amorphous Ga51Te30Ge19; ML-r2SCAN+rVV10 (remark: a learned potential made the glass); density ρ 5.44 g/cm³
non-crystalline Hf26.7Si5.3Mg4.1Al1.5O46.8N15.6; ML-r2SCAN+rVV10 (remark: a learned potential made the glass); density ρ 8.12 g/cm³
amorphous As35Se47Te18; ML-r2SCAN+rVV10 (remark: a learned potential made the glass); density ρ 4.72 g/cm³
amorphous Zr49Ta28Al23 oxide; ML-r2SCAN+rVV10 (remark: a learned potential made the glass); density ρ 5.94 g/cm³
non-crystalline Al32.5La12.6O29.1N25.8; ML-r2SCAN+rVV10 (remark: a learned potential made the glass); density ρ 4.34 g/cm³
amorphous iron-hafnium-boron (57 at.% Fe, 30 at.% Hf and 13 at.% B); ML-r2SCAN meta-GGA (remark: a learned potential made the glass); density ρ 10.53 g/cm³
non-crystalline Ta-In-Sn-O (cation ratio Ta:In:Sn = 62:28:10); ML-r2SCAN+rVV10 (remark: a learned potential made the glass); density ρ 7.51 g/cm³
amorphous Si52B29Al19 oxynitride with 47% N; ML-r2SCAN+rVV10 (remark: a learned potential made the glass); density ρ 2.57 g/cm³
amorphous B56P29Ca15 oxide; ML-r2SCAN+rVV10 (remark: a learned potential made the glass); density ρ 2.39 g/cm³
non-crystalline lead-boron-phosphorus (5 at.% Pb, 17 at.% B and 78 at.% P); ML-r2SCAN meta-GGA (remark: a learned potential made the glass); density ρ 3.58 g/cm³
non-crystalline germanium-tellurium-selenium (21 at.% Ge, 33 at.% Te and 46 at.% Se); ML-r2SCAN+rVV10 (remark: a learned potential made the glass); density ρ 4.72 g/cm³
non-crystalline (Al0.55Ga0.26In0.19)2O3; ML-r2SCAN+rVV10 (remark: a learned potential made the glass); density ρ 4.49 g/cm³
amorphous La71Si21Ba8 oxide; ML-r2SCAN+rVV10 (remark: a learned potential made the glass); density ρ 5.62 g/cm³
amorphous indium-strontium-arsenic (71 at.% In, 10 at.% Sr and 19 at.% As); ML-r2SCAN+rVV10 (remark: a learned potential made the glass); density ρ 6.15 g/cm³
amorphous Zn51Ga24Sn18Al7 oxide; ML-r2SCAN+rVV10 (remark: a learned potential made the glass); density ρ 5.58 g/cm³
non-crystalline Hf18Mg10.1Si9.4O58.2N4.4; ML-r2SCAN+rVV10 (remark: a learned potential made the glass); density ρ 6.43 g/cm³
amorphous Ge8Se49Te43; ML-r2SCAN+rVV10 (remark: a learned potential made the glass); density ρ 5.00 g/cm³
amorphous Si69B16Zr10Ti5 oxide; ML-r2SCAN+rVV10 (remark: a learned potential made the glass); density ρ 2.47 g/cm³
amorphous Ca81Si19 oxide; ML-r2SCAN+rVV10 (remark: a learned potential made the glass); density ρ 2.93 g/cm³
amorphous Hf92Y5Al3 oxynitride with 50% N; ML-r2SCAN+rVV10 (remark: a learned potential made the glass); density ρ 9.72 g/cm³
amorphous Al63Y31B6 oxynitride with 11% N; ML-r2SCAN+rVV10 (remark: a learned potential made the glass); density ρ 3.80 g/cm³
non-crystalline lutetium-tungsten-nitrogen (61 at.% Lu, 5 at.% W and 34 at.% N); ML-r2SCAN meta-GGA (remark: a learned potential made the glass); density ρ 11.59 g/cm³
non-crystalline Sn-Ga-Mg-O (cation ratio Sn:Ga:Mg = 43:40:17); ML-r2SCAN+rVV10 (remark: a learned potential made the glass); density ρ 5.71 g/cm³
a-Ni7Fe2Y; ML-r2SCAN meta-GGA (remark: a learned potential made the glass); density ρ 8.04 g/cm³
amorphous titanium-boron (91 at.% Ti and 9 at.% B); ML-r2SCAN meta-GGA (remark: a learned potential made the glass); density ρ 4.58 g/cm³
amorphous P61B23Fe6C10; ML-r2SCAN meta-GGA (remark: a learned potential made the glass); density ρ 3.99 g/cm³
non-crystalline Al-Si-Ta-O (cation ratio Al:Si:Ta = 46:30:24); ML-r2SCAN+rVV10 (remark: a learned potential made the glass); density ρ 4.16 g/cm³
amorphous Mo50Cu32Ni10Te8; ML-r2SCAN meta-GGA (remark: a learned potential made the glass); density ρ 9.40 g/cm³
amorphous iron-silicon-phosphorus (68 at.% Fe, 15 at.% Si and 17 at.% P); ML-r2SCAN meta-GGA (remark: a learned potential made the glass); density ρ 6.73 g/cm³
non-crystalline Nb-Hf-P-O (cation ratio Nb:Hf:P = 63:32:5); ML-r2SCAN+rVV10 (remark: a learned potential made the glass); density ρ 5.47 g/cm³
non-crystalline Mg-Ti-O (cation ratio Mg:Ti = 52:48); ML-r2SCAN+rVV10 (remark: a learned potential made the glass); density ρ 3.57 g/cm³
non-crystalline Ti30.9La5.5O50.9N12.7; ML-r2SCAN+rVV10 (remark: a learned potential made the glass); density ρ 4.52 g/cm³